* TiZrC in C2/m, monoclinic: ML-r²SCAN Drude plasma energy ħΩ_p 3.23 eV
* Rh2ScSb in Fm-3m, cubic: ML-r²SCAN r2SCAN plasma frequency 4.07 eV
* Ni12In2P7 in P-6, hexagonal: ML-r²SCAN Drude plasma energy ħΩ_p 2.30 eV
* Ni9CaSi3 in C2/m, monoclinic: ML-r²SCAN Drude plasma energy ħΩ_p 3.05 eV
* CoYLa in Cm, monoclinic: ML-r²SCAN Drude plasma energy ħΩ_p 1.96 eV
* Fe13Ga3Be2Sc4 in P4_2/mmc, tetragonal: ML-r²SCAN Drude plasma energy ħΩ_p 2.96 eV
* Au6Pt21Sn12AgZn3 in P4/nmm, tetragonal: ML-r²SCAN Drude plasma energy ħΩ_p 4.54 eV
* AuNiZn6 in C2/m: ML-r²SCAN Drude plasma energy ħΩ_p 6.95 eV
* Al2Ni3Si in P4/mmm, tetragonal: ML-r²SCAN Drude plasma energy ħΩ_p 6.30 eV
* AgCu2Y2 in P4/mbm, tetragonal: ML-r2SCAN+rVV10 Drude plasma energy ħΩ_p 4.11 eV
* CoNi3 in Imm2: ML-r²SCAN Drude plasma energy ħΩ_p 6.63 eV
* TaPd4Pt3 in I4/mmm: ML-r²SCAN Drude plasma energy ħΩ_p 3.80 eV